Surrogate-model predictions

According to ML-estimated r2SCAN+rVV10, the cubic PbSe(110)/cubic CaF2(110) interface has a work of interfacial separation of 0.4 J m⁻².
According to ML-estimated r2SCAN+rVV10, the fcc Pt(111)/rock-salt ThP(100) interface has a work of interfacial separation of 3.65 J m⁻².
According to ML-estimated r2SCAN+rVV10, the orthorhombic ScSi(001)/monoclinic Sc2Si2O7(110) interface (remark: this method failed a lab check: work of separation) has a work of interfacial separation of 1.01 J m⁻².
According to ML-estimated r2SCAN+rVV10, the tetragonal Zr9S2(001)/cubic PbSe(100) interface (remark: this method failed a lab check: work of separation) has a work of interfacial separation of 2.65 J m⁻².
At the ML-estimated r2SCAN+rVV10 level, the cubic HoTl(110)/scheelite CaWO4(001) interface (remark: this method failed a lab check: work of separation) shows a work of interfacial separation of 1.26 J m⁻².
According to ML-estimated r2SCAN+rVV10, the bct Pa(110)/tetragonal MnIr(112) interface has a work of interfacial separation of 4.58 J m⁻².
According to ML-estimated r2SCAN+rVV10, the hexagonal Mg(0001)/cubic Rb3AuO(100) interface (remark: this method failed a lab check: work of separation) has a work of interfacial separation of 0.61 J m⁻².
At the ML-estimated r2SCAN+rVV10 level, the cubic Sc3InN(110)/tetragonal CuAlS2(110) interface (remark: this method failed a lab check: work of separation) shows a work of interfacial separation of 1.87 J m⁻².
At the ML-estimated r2SCAN+rVV10 level, Ca(111) on MoN(10−10) (δ-MoN structure) (remark: this method has passed no lab check, and failed one on pairs that react) shows a work of separation (WoS) of 2.35 J m⁻².
At the ML-estimated r2SCAN+rVV10 level, the hexagonal MoC(10-10)/cubic Si(111) interface (remark: this method failed a lab check: work of separation) shows a work of interfacial separation of 3.21 J m⁻².
At the ML-estimated r2SCAN+rVV10 level, the orthorhombic PtGe2(110)/tetragonal ZrO2(100) interface (remark: this method failed a lab check: work of separation) shows a work of interfacial separation of 0.84 J m⁻².
At the ML-estimated r2SCAN+rVV10 level, P6/mmm LaGa2(0001) on P4/mmm NbIr(101) shows a work of interfacial separation of 3.25 J m⁻².
According to ML-estimated r2SCAN+rVV10, the α-Ta(100)/orthorhombic SrSi6N8(100) interface (remark: this method failed a lab check: work of separation) has a work of interfacial separation of 3.16 J m⁻².
At the ML-estimated r2SCAN+rVV10 level, Im-3m Li(111) on P63/mmc SrCuAs(0001) (remark: this method failed a lab check: work of separation) shows a work of interfacial separation of 1.27 J m⁻².
At the ML-estimated r2SCAN+rVV10 level, the tetragonal Rb2HgO2(001)/cubic KCl(100) interface shows a work of interfacial separation of 0.16 J m⁻².
At the ML-estimated r2SCAN+rVV10 level, Rh(111) on a N-terminated ε-TaN-structured TaN(11−21) substrate (remark: this method has passed no lab check, and failed one on pairs that react) shows a work of separation (WoS) of 3.52 J m⁻².
According to ML-estimated r2SCAN+rVV10, the rhombohedral BiAlO3(11-20)/perovskite YScO3(100) interface has a work of interfacial separation of 2.79 J m⁻².
According to ML-estimated r2SCAN+rVV10, the hcp Os(0001)/cubic CdS(110) interface (remark: this method failed a lab check: work of separation) has a work of interfacial separation of 1.93 J m⁻².
At the ML-estimated r2SCAN+rVV10 level, the MAX-phase V2GaC(0001)/cubic InP(111)B interface (remark: this method failed a lab check: work of separation) shows a work of interfacial separation of 3.82 J m⁻².
According to ML-estimated r2SCAN+rVV10, the cubic LiI(100)/tetragonal LaCuOS(102) interface has a work of interfacial separation of 0.45 J m⁻².
At the ML-estimated r2SCAN+rVV10 level, the cubic BaMoO3(110)/tetragonal CuAlS2(101) interface (remark: this method failed a lab check: work of separation) shows a work of interfacial separation of 1.58 J m⁻².
According to ML-estimated r2SCAN+rVV10, the tetragonal TiGa3(112)/hexagonal VB2(10-12) interface has a work of interfacial separation of 3.54 J m⁻².
According to ML-estimated r2SCAN+rVV10, the α-MoGe2(101)/hexagonal AuSn(10-11) interface has a work of interfacial separation of 1.89 J m⁻².
At the ML-estimated r2SCAN+rVV10 level, the cubic TiIr3(100)/orthorhombic V2MoO8(010) interface (remark: this method failed a lab check: work of separation) shows a work of interfacial separation of 3.76 J m⁻².